Estimated by a model fitted to DFT

crystal	symmetry	system	theory	remark	result
SiC	P63mc	interstitial As with charge 0, 4H	estimated r2SCAN	-	kinetic barrier to long-range diffusion 1.48 eV
monoclinic HfO2	-	single Ba atom replacing Hf adjacent to B at a site normally held by Hf	estimated HSE06	-	fixed-charge binding energy for B_Hf(0) + Ba_Hf(0) → B_Hf–Ba_Hf(0) 2.32 eV
α-Al2O3	R-3c	single Cu atom replacing Al with one Br atom in place of a host O atom as its nearest neighbour	ML-HSE06	shallow levels aren't counted	ε(+1/0) − E_V 1.47 eV